Rough figures, taken from calculations and perturbed at random.

With approximate HSE06, the highest transition state energy for dopant hopping for diffusion of the N_O-Va_O complex in rock-salt magnesium oxide (Fm-3m, 1- charge state) is 5.38 eV.
The approximate r2SCAN value of the highest transition state energy for dopant hopping for diffusion of the Ag_Ni-Va_Ni complex in fluorite-type nickel disilicide (Fm-3m) (remark: In r2SCAN the search met a form with two or more host atoms on other elements' sites, 3.2 eV under the path's top) is 3.77 eV.
In approximate HSE06, the highest transition state energy for dopant hopping associated with diffusion of the Al_C-Va_C complex in diamond-cubic carbon (Fd-3m, 2- charge state, unpaired electrons: 1) (remark: The r2SCAN search in the smaller supercell gave a path whose top lies 0.2 eV above this path's highest saddle in that same cell) is about 7.66 eV.
For diffusion of the Mg_Ta-Va_Ta complex in WC-type tantalum nitride (P-6m2), the highest transition state energy for dopant hopping at the approximate r2SCAN level of theory is about 1.0 eV.
If you need the highest transition state energy for dopant hopping for In migration by the vacancy mechanism in GaN (P63mc, wurtzite, on Ga's site, paired with a vacancy of Ga, charge -3), approximate HSE06 gives about 1.71 eV.
With exchange and correlation described by approximate r2SCAN, the highest transition state energy for dopant hopping for diffusion of the Mn_Nb-Va_Nb complex in bcc niobium (Im-3m) is 0.63 eV.
Note that the approximate HSE06 highest transition state energy for dopant hopping for Ta migration by the vacancy mechanism in HfO2 (P21/c, monoclinic, on Hf's site, paired with a vacancy of Hf, charge -3) is 3.75 eV.
The short answer is that the approximate r2SCAN highest transition state energy for dopant hopping for diffusion of the Sn_La-Va_La complex in hexagonal lanthanum oxide (P-3m1, 2- charge state) is about 1.5 eV.
Using approximate r2SCAN, we find that the highest transition state energy for dopant hopping for diffusion of the N_O-Va_O complex in wurtzite beryllium oxide (P63mc, 1- charge state) (remark: At the highest saddle the closed shell isn't the lowest electronic state) is about 5.05 eV.
As for diffusion of the Re_Ta-Va_Ta complex in WC-type tantalum nitride (P-6m2), the highest transition state energy for dopant hopping with approximate r2SCAN comes out at 3.88 eV.
Modelling diffusion of the Nb_Ni-Va_Ni complex in fluorite-type nickel disilicide (Fm-3m) (remark: The r2SCAN search in 96 sites also met a path whose top is at only about 2.6 eV) with approximate r2SCAN, one finds that the highest transition state energy for dopant hopping is about 2.6 eV.
